| compound | space group | system | functional | result |
|---|---|---|---|---|
| intermetallic Sc5HfFe6 | Cmmm | - | ML-DFT (r2SCAN) | product of bulk resistivity and mean free path (ρ_0λ) along the optimal axis 9 ×10⁻¹⁶ Ω m² |
| V2WRu | F-43m | - | ML-DFT (r2SCAN) | cohesive energy including spin-orbit coupling 6.0 eV atom⁻¹ |
| intermetallic MgRh | Pm-3m | - | ML-DFT (r2SCAN) | volume-specific absorption cross-section σ_abs/V of a small sphere in H₂O (700–1350 nm) 5.3 μm²/μm³ |
| KNaUBr6 (potassium sodium uranium bromide) | P-31c | - | ML-r2SCAN+U | conduction-band density-of-states effective mass 17 m_0 |
| NaH15C13N4O9 | P21 | - | ML-hybrid DFT (HSE06) | predicted min. direct gap (incl. SOC) 3.0 eV |
| Cu5S2Se2 | C2/m | - | ML-r2SCAN+rVV10 | cohesive energy including spin-orbit coupling 3.7 eV atom⁻¹ |
| CuCdO2 (copper cadmium oxide) | I4_1/amd | - | ML-DFT (r2SCAN) | energy distance to the next-lowest conduction band with the same spin orientation 0.1 eV |
| Ti4AuGaC2 | P-6m2 | - | ML-DFT (r2SCAN) | interband part of Im ε(ω) at a photon energy of 2 eV 15 |
| Hf3Ga4Ge4 | Immm | neutral Ga vacancy | ML-r2SCAN+rVV10 | vacancy-induced Δμ_tot 0.00 μ_B |
| ZnMn3O10 (zinc manganese oxide) | P-1 | T = 300 K | ML-r2SCAN+U | specific-heat-weighted anharmonic phonon linewidth in percent of frequency 2.8 |
| Sr7Li2NpBr27 | R3m | - | ML-hybrid DFT (HSE06) | predicted band gap including spin-orbit coupling 1.2 eV |
| Ac7GeAsS5 | Pmmn | - | ML-r2SCAN+D4 | DOS(E_F) 0.37 per eV per atom |
| LaCrUO6 (lanthanum chromium uranium oxide) | P-31c | - | ML-r2SCAN+U | hole DOS mass m_dh 8 m_0 |
| Ta3Ir2V3 | Pmmm | - | ML-DFT (r2SCAN) | sound velocity v_T (shear mode) 2.9 km/s |
| intermetallic Y3ScCu2 | P4/mmm | - | ML-DFT (r2SCAN) | speed of sound (longitudinal) 4.5 km/s |
| ordered Zr0.5Ti0.5Mn | P4/mmm | - | ML-DFT (r2SCAN) | K/G 2.1 |
| BaIrAs3 (barium iridium arsenide) | I4mm | - | ML-DFT (r2SCAN) | interband part of Im ε(ω) at a photon energy of 2 eV 13 |
| Dy2O2(CN2) | P-3m1 | (10-10) surface | ML-DFT (r2SCAN) | mean of the two principal surface stresses (tension positive) -0.1 N/m |
| intermetallic Ru2YOs | P4/mmm | - | ML-DFT (r2SCAN) | wavelength at the reflectance minimum 436 nm |
| NaCaTiO3(OH) | P2_1 | T = 300 K | ML-DFT (r2SCAN) | median relaxation time τ of the heat carriers 2.7 ps |
| CaIr4B4 (calcium iridium boride) | P4_2/nmc | - | ML-DFT (r2SCAN) | DOS(E_F) 0.43 per eV per atom |
| C24H20Mn3N10O10 | P-1 | - | ML-r2SCAN+rVV10 shifted to the HSE06 gap | lowest photon energy with direct absorption coefficient α_dir ≥ 10 μm⁻¹ 4.5 eV |
| Na4Cd2Ge2W2S13 | I-4 | - | ML-r2SCAN+rVV10 | Debye temperature from the mean phonon frequency 381 K |
| ordered In0.2Ga0.8Sb | Imm2 | - | ML-r2SCAN+rVV10 | predicted volume deformation potential of the minimum direct band gap -6.8 eV |